About these data: all values are estimated by a machine-learned model of the named method and are neither calculated nor measured. Some random noise has been added.

Question: For the Al interstitial at an interface site in the Pt2Sn3/Si(111) stack (remark: an idealized interface), what is the interface segregation energy (lowest-energy interface site minus semiconductor bulk site) in surrogate r2SCAN? Answer: -3.30 eV.
If you need the segregation energy for Zn at a site normally held by Si at the CaGe (CrB type)/Si(001) interface (remark: an idealized interface), surrogate r2SCAN gives -1.24 eV.
Based on surrogate r2SCAN, the segregation energy (dopant energy at the best interface site minus that inside the semiconductor) for a single vanadium interstitial at an interface site in the SrSi/Si(110) stack (remark: an idealized interface) is estimated at -1.3 eV.
For an interstitial Ta atom at an interface site in the Y3Si5/Ge(001) stack (remark: an idealized interface), the bulk-to-interface segregation energy at the surrogate r2SCAN level of theory is -3.12 eV.
The table lists the surrogate r2SCAN interface segregation energy (lowest-energy interface site minus semiconductor bulk site) for an interstitial Pt atom at the interface of Hf5Ge3 (Mn5Si3 type) on Ge(111) (remark: an idealized interface) as about -2.4 eV.
Using surrogate r2SCAN, we find that the minimum segregation energy (interface minus semiconductor interior, at the most favourable site) for the Pt2Si/Si(110) interface with As occupying one Si site (remark: an idealized interface) is -1.4 eV.
The segregation energy (dopant energy at the best interface site minus that inside the semiconductor) for Nb at an interstitial site located at the Si(111)/W boundary (remark: an idealized interface), according to surrogate r2SCAN, is -2.3 eV.
Note on a single H interstitial at the interface between Gd3Si5 and Ge(111) (remark: an idealized interface): energy of segregation (dopant at the optimal interface site minus dopant in the semiconductor) with surrogate r2SCAN is -1.71 eV.
The segregation energy per dopant atom for the Li_i defect at the interface between NiSi2 and Ge(001) (remark: an idealized interface), according to surrogate r2SCAN, is -1.4 eV.
Within the surrogate r2SCAN approximation, the best-site segregation energy (interface minus semiconductor interior) for an extra Hf atom between lattice sites at the plane of contact between EuSi2 and Si(110) (remark: an idealized interface) takes the value -3.26 eV.
